Surrogate-model predictions

According to ML-HSE06, a complex of substitutional C on the Si site and Nb occupying one C site at nearest-neighbour separation in 4H-SiC (remark: shallow levels aren't counted) has a +1/0 thermodynamic level (from VBM) of 2.16 eV.